ZnSiO$_3$ (C2/c), Tl at an interstitial site, under the most favorable growth conditions for the defect; ML-r2SCAN with HSE06 band edges (remark: further charges may be stable); formation energy for E$_F$ in the middle of the band gap: 2.6 eV
Dy2O3 (C2/m), Nd on Dy's site, in the growth that favours it most; ML-r2SCAN with HSE06 band edges (remark: further charges may be stable); formation energy for E$_F$ in the middle of the band gap: 0.4 eV
Cu$_2$HgSiTe$_4$ (I$\bar{4}$2m), H at an interstitial site, under the most favorable growth conditions for the defect; ML-r2SCAN+rVV10 with HSE06 band edges (remark: further charges may be stable); formation energy for E$_F$ in the middle of the band gap: 1.7 eV
Mg3WO6 (R-3), C on O's site, in the growth that favours it most; ML-r2SCAN with HSE06 band edges (remark: further charges may be stable); formation energy for E$_F$ in the middle of the band gap: 3.3 eV
Li$_2$BeSiSe$_4$ (P3m1), Li on the Be site, under the most favorable growth conditions for the defect; ML-r2SCAN+rVV10 with HSE06 band edges (remark: further charges may be stable); formation energy for E$_F$ in the middle of the band gap: 0.1 eV
CuSbS$_3$ (R$\bar{3}$), Mg-on-Cu substitution, under the most favorable growth conditions for the defect; ML-r2SCAN+rVV10 with HSE06 band edges (remark: further charges may be stable); formation energy for E$_F$ in the middle of the band gap: 0.1 eV
Cs$_2$Ce$_2$TeS$_3$ (P3m1), Fe-on-Te substitution, under the most favorable growth conditions for the defect; ML-r2SCAN+rVV10 with HSE06 band edges (remark: further charges may be stable); formation energy for E$_F$ in the middle of the band gap: 2.2 eV
AgInTeSe (Cc), Te monovacancy, under the most favorable growth conditions for the defect; ML-r2SCAN+rVV10 with HSE06 band edges (remark: further charges may be stable); formation energy for E$_F$ in the middle of the band gap: 1.8 eV
Zn2TeSe (P3m1), N on Se's site, in the growth that favours it most; ML-r2SCAN+rVV10 with HSE06 band edges (remark: further charges may be stable); formation energy for E$_F$ in the middle of the band gap: 1.6 eV
Zn$_2$SnO$_4$ (zinc tin oxide) (Imma), C at an interstitial site; an ML model of the study of a defect (r2SCAN, against HSE06's band edges) (remark: further charges may be stable); defect formation energy at mid-gap under the most favorable growth conditions: 1.9 eV
BaGeO3 (P212121), Sr on Ba's site, in the growth that favours it most; ML-r2SCAN with HSE06 band edges (remark: further charges may be stable); formation energy for E$_F$ in the middle of the band gap: 0.2 eV
Cu2InBS4 (I-4), interstitial H, in the growth that favours it most; ML-r2SCAN with HSE06 band edges (remark: further charges may be stable); formation energy for E$_F$ in the middle of the band gap: 1.9 eV
Li$_6$TeS$_2$ (I4/mmm), P-on-S substitution, under the most favorable growth conditions for the defect; ML-r2SCAN+rVV10 with HSE06 band edges (remark: further charges may be stable); formation energy for E$_F$ in the middle of the band gap: 0.5 eV
Ag$_2$In$_2$Te$_3$S (C2), P-on-S substitution, under the most favorable growth conditions for the defect; ML-r2SCAN+rVV10 with HSE06 band edges (remark: further charges may be stable); formation energy for E$_F$ in the middle of the band gap: 0.9 eV
Mg$_{15}$SnTe$_{16}$ (magnesium tin telluride) (I$\bar{4}$3m), H at an interstitial site; an ML model of the study of a defect (r2SCAN, against HSE06's band edges, with one trapped carrier's self-interaction removed) (remark: further charges may be stable); defect formation energy at mid-gap under the most favorable growth conditions: 1.1 eV
Ag$_2$CdGeSe$_3$S (Cm), Ag monovacancy, under the most favorable growth conditions for the defect; ML-r2SCAN with HSE06 band edges (remark: further charges may be stable); formation energy for E$_F$ in the middle of the band gap: 0.2 eV